Output of a DFT surrogate for real and hypothetical materials (not simulated directly)

When Li2Mo2O7 (C2/c) is calculated with ML-GW (G0W0@r²SCAN), the predicted bandgap energy is 6.3 eV.

When a-Si0.87La0.13O1.2N0.49 is calculated with ML-r2SCAN (remark: a learned potential made the glass), the εs is 8.

We ran ML-r²SCAN+rVV10 with HSE06 band edges on a Ni atom occupying a Mg lattice site in Cu2MgSiTe4 (I-42m) (remark: further charges may be stable) and found that its (-/0) charge transition level above the VBM is 0.8 eV.

We ran ML-r2SCAN on amorphous Mg58Se27P15 oxide (remark: a learned potential made the glass) and found that its εs is 9.

We ran ML-r²SCAN+rVV10 with HSE06 band edges on the Pt2Si(112)/LiF(100) interface (remark: this method failed a lab check) and found that its barrier height ΦBn is 5.6 eV.

We ran ML-r²SCAN+rVV10 on a-Sb49Te32Si19 (remark: a learned potential made the glass) and found that its formation energy is 0.1 eV/atom.

We ran an ML model of a learned potential on amorphous As30Si7Se37Te26 and found that its mass density ρm is 4.5 g/cc.

We ran ML-r2SCAN on Mn5Co3N32 (P2/m) and found that its G-modulus is 26 GPa.

When an a-Sn0.6Al0.4O1.8/Ge7Sn stack is calculated with ML-r²SCAN with hybrid band edges (remark: a learned potential made the glass; this method failed a lab check), the CBO (barrier for electrons) is 0.5 eV.

We ran ML-r2SCAN on the praseodymium platinum silicide PrPtSi (P6_3/mmc) (remark: 4f levels left out) and found that its predicted bandgap energy is 0.0 eV.

When the bismuth telluride(0001) surface (P-31m) is calculated with ML-r²SCAN+rVV10, the ionization potential (IP) is 5.6 eV.

We ran ML-r2SCAN on the HgMgSeS(01-18) surface (R3m) and found that its surface formation energy is 0.4 J m⁻².

When Sm4Gd8Lu2PbO22 (C2/m) is calculated with ML-r2SCAN, the E_f is -3.6 eV/atom.

We ran ML-r2SCAN on Mg4Ag11Be intermetallic (Pm-3m) and found that its plasma energy is 7.5 eV.

We ran ML-r²SCAN+rVV10 with HSE06 band edges on the tetragonal YSi2(103)/GdNbO4(110) interface, fit 2 (remark: this method failed a lab check; 4f levels left out) and found that its barrier height ΦBn is 1.3 eV.

We ran ML-r2SCAN on Ni2LaCu intermetallic (P2/c) and found that its predicted bandgap energy is 0.0 eV.

We ran ML-r2SCAN on the (112) surface of WCoPt2 (I4/mmm) and found that its surface formation energy is 2.2 J m⁻².

When Sb(0001) bonded to Li2O(111) (antifluorite structure) is calculated with ML-r²SCAN+rVV10 with HSE06 band edges, the barrier height ΦBn is 5.4 eV.

When Ba16Sn7SiO32 (P1) is calculated with ML-r2SCAN, the electronic dielectric permittivity εel (r2SCAN meta-GGA) is 3.8.

When K3CuSn4 (Pmmn) is calculated with ML-r2SCAN, the low-frequency dielectric constant is 14.

We ran ML-r²SCAN+U on niobium pentoxide (R-3m) and found that its low-frequency dielectric constant is 23.

When LiZnN(110) on CdTe(110) is calculated with ML-r²SCAN+rVV10 with HSE06 band edges, the valence band lineup (film measured from the substrate) is 0.1 eV.

We ran ML-r²SCAN+rVV10 on Os(0001) bonded to Ta2B(101) (CuAl2 structure) (remark: this method failed a lab check) and found that its interfacial cleavage energy is 5.4 J m⁻².

We ran ML-r²SCAN+rVV10 on P4mm BaTiO3(210) on I-42d CuInSe2(101) (remark: this method failed a lab check) and found that its work of separation (WoS) is 1.0 J m⁻².

We ran ML-HSE06+SOC on AlAs0.25Sb0.75/In0.3125Al0.6875As on Al0.375Ga0.625P(001) (remark: this method failed a lab check) and found that its conduction band lineup (second layer measured from the first layer) is 0.3 eV.

We ran an ML model of a learned potential on a-Si0.51Ta0.32La0.17O1.53N0.36 and found that its mass density ρm is 5.0 g/cc.

We ran ML-r²SCAN0 on lithium ditungstate (C2) and found that its predicted bandgap energy is 6.0 eV.

When the (010) surface of La2RhGa3 intermetallic (Cm) is calculated with ML-r2SCAN, the vacuum work function is 3.4 eV.

When Mo(110) on BaO-ended BaTiO3(001) (cubic perovskite structure) is calculated with ML-r²SCAN+rVV10 with HSE06 band edges, the barrier height ΦBn is 0.6 eV.

When amorphous Ga0.9Ta0.1O1.6 on InAlAs2 is calculated with ML-r²SCAN with hybrid band edges (remark: a learned potential made the glass; this method failed a lab check), the CBO (barrier for electrons) is 0.0 eV.

When a Ta atom occupying an O lattice site in y-yttrium disilicate is calculated with ML-HSE06 (remark: further charges may be stable), the (0/+) charge transition level above the VBM is 4.1 eV.

We ran ML-r²SCAN+rVV10 with HSE06 band edges on the PtTe/ML WSSe (Se side down) junction (remark: this method failed a lab check) and found that its barrier height ΦBn is 1.4 eV.